Neural-network predictions for real and hypothetical materials (not first-principles results).

Calculations on NbTe$_{2}$ on GaN(0001) with ML-DFT-r2SCAN yield an interfacial energy of 1.36 J/m².
Calculations on AuCu on diamond(001) with ML-DFT-r2SCAN yield an interfacial energy of 4.56 J/m².
Calculations on Sc on AlGaN$_{2}$(000$\bar{1}$) with ML-DFT-r2SCAN yield an interfacial energy of -4.10 J/m².
Calculations on YB$_{12}$ on 3C-SiC(001) with ML-DFT-r2SCAN yield an interfacial energy of 2.07 J/m².
Calculations on YGa2 on AlN(10-10) with ML-DFT-r2SCAN yield an interfacial energy of 1.73 J/m².
Calculations on MnSi on InGaAs$_{2}$(110) with ML-DFT-r2SCAN yield an interfacial energy of 2.12 J/m².
Calculations on La$_{3}$In on In$_{2}$AsP(001) with ML-DFT-r2SCAN yield an interfacial energy of -2.46 J/m².
With ML-DFT-r2SCAN, we obtain for TaB on β-Ga$_{2}$O$_{3}$(001) an interfacial energy of 1.51 J/m².
With ML-DFT-r2SCAN, we obtain for Eu on GaAs(110) an interfacial energy of -2.86 J/m².
Calculations on AuCu3 on Si(001) with ML-DFT-r2SCAN yield an interfacial energy of 0.76 J/m².
With ML-DFT-r2SCAN, we obtain for Lu on BeTe(001) an interfacial energy of -1.12 J/m².
With ML-DFT-r2SCAN, we obtain for ScRh$_{3}$ on BAs(110) an interfacial energy of 0.31 J/m².
With ML-DFT-r2SCAN, we obtain for Rh$_{3}$Te$_{2}$ on AlGaN$_{2}$(0001) an interfacial energy of 1.59 J/m².
Calculations on PtGe$_{2}$ on H-terminated diamond(001) with ML-DFT-r2SCAN yield an interfacial energy of 1.11 J/m².
With ML-DFT-r2SCAN, we obtain for TaRh3 on AlGaSb2(001) an interfacial energy of 0.38 J/m².
Calculations on CaSi on GaSb(001) with ML-DFT-r2SCAN yield an interfacial energy of -0.28 J/m².
With ML-DFT-r2SCAN, we obtain for HfSi$_{2}$ on O-terminated diamond(001) an interfacial energy of -4.25 J/m².
With ML-DFT-r2SCAN, we obtain for Au$_{2}$Ga on Si(111) an interfacial energy of 0.34 J/m².
With ML-DFT-r2SCAN, we obtain for ErS on AlN(10$\bar{1}$0) an interfacial energy of 1.34 J/m².
With ML-DFT-r2SCAN, we obtain for ZrH on Ga2AsSb(001) an interfacial energy of -0.38 J/m².
Calculations on RhGe on c-BN(001) with ML-DFT-r2SCAN yield an interfacial energy of 4.67 J/m².
Calculations on YGa$_{6}$ on Si(110) with ML-DFT-r2SCAN yield an interfacial energy of 0.50 J/m².
With ML-DFT-r2SCAN, we obtain for Pt$_{2}$Te$_{3}$ on AlGaAs$_{2}$(001) an interfacial energy of 0.63 J/m².
With ML-DFT-r2SCAN, we obtain for Ti3Pt5 on BAs(001) an interfacial energy of 1.11 J/m².
Calculations on Sm on 4H-SiC(000$\bar{1}$) with ML-DFT-r2SCAN yield an interfacial energy of 0.95 J/m².
With ML-DFT-r2SCAN, we obtain for Nb on diamond(001) an interfacial energy of 3.12 J/m².
With ML-DFT-r2SCAN, we obtain for Nb$_{3}$Te$_{4}$ on GaP(001) an interfacial energy of 0.83 J/m².
With ML-DFT-r2SCAN, we obtain for Nb$_{3}$Te$_{4}$ on AlGaN$_{2}$(000$\bar{1}$) an interfacial energy of 1.64 J/m².
With ML-DFT-r2SCAN, we obtain for Nb$_{5}$Si$_{3}$ on AlGaSb$_{2}$(110) an interfacial energy of 1.28 J/m².
With ML-DFT-r2SCAN, we obtain for Zr$_{2}$Ni on β-Ga$_{2}$O$_{3}$($\bar{2}$01) an interfacial energy of -4.65 J/m².
With ML-DFT-r2SCAN, we obtain for MoRh$_{3}$ on ZnTe(001) an interfacial energy of 1.09 J/m².
Calculations on LaC$_{2}$ on ZnS(001) with ML-DFT-r2SCAN yield an interfacial energy of -1.19 J/m².